Machine-learning estimates, not calculations

- α-quartz SiO2 (space group P3221), Re_Si-H_i complex: surrogate HSE06 (remark: shallow levels aren't counted) ε(+3/+2) − E_V 1.01 eV
- polar orthorhombic HfO2, S on O's site next to Ta on Hf's site: ML-HSE06 (remark: shallow levels aren't counted) +7/+5 level relative to the VBM 0.75 eV
- HfZrO4 (space group Pc), vacancy left by a missing Hf atom with interstitial Mn as its nearest neighbour, an ordered alloy: estimated HSE06 (remark: shallow levels aren't counted) transition level for +1/0 relative to the VBM 1.74 eV